AsAlS₃ (Pnma) by ML-r²SCAN => hole polaron mass 1.61 m_e
Pu2HgSrI4 (C2/m) by ML-r²SCAN+rVV10 => hole density of states mass 3.59 m_e
Hf₃Zn₉CuNi₃ (C2/m) by ML-r²SCAN => lowest plasmon 14.4 eV
Mg₆Sn₂Si (Immm), for T = 300 K by ML-r²SCAN => isochoric heat capacity 1.58 MJ/(m³ K)
Ba₃Th₃Cu₆Sb₈ (R3) by ML-r²SCAN+rVV10 => density 7.77 g/cm³
LaZrSnAu (Amm2) by ML-r²SCAN => interband ε2 (1.5 eV) 20.3
NiPd₃Zn (C2/c) by ML-r²SCAN => resistivity times mean free path along best axis 11.2 ×10⁻¹⁶ Ω m²
P3121 BeF2(10-10) on Pm-3m CsBr(110) by ML-r²SCAN+rVV10 => interface dipole 1.65 eV